Estimates, from a fitted model

For each compound: ML-estimated longitudinal velocity [km s⁻¹]; ML-estimated Debye temperature [kelvin]; ML-estimated thermal conductivity [W/(m K)]; ML-estimated volume per atom [Å³]
K0.2Rb0.8I: 2.31 110 1.33 48.5
Gd3 Hf1 Zn6: 3.79 250 12.1 20.4
EuGa3Fe7: 4.85 340 7.4 14.27
Mg₂Si₀.₁₉₆Sn₀.₂₉₄Ge₀.₅Sb₀.₀₁: 5.9 440 2.88 22.8
B2 Ca3 O12 Si3: 8.7 740 4.58 10.69
SrNO4: 4.44 320 1.84 13.30
Ag1 Ge1 Y1: 4.77 340 2.44 20.4
Mg₂.₉₉Yb₀.₀₁Sb₁.₂₇Bi₀.₇₃: 3.57 200 1.23 26.7
As19 Mg11: 4.42 300 2.65 22.8
O7 Si2: 4.95 360 7.3 14.70
Ag1 Pr1 Te2: 3.26 190 0.89 29.6
Ge0.09Pb0.9Se0.91S0.1: 3.22 170 0.88 28.1
Lu5 N1 O10: 5.1 370 2.60 12.71
C1 Cr2: 7.2 660 10.1 9.58
Cu2 Fe1 Mg2 O7 Y1 (Ima2, no. 46): 6.9 510 3.85 10.92
Nb2NiC: 6.3 410 18.9 13.15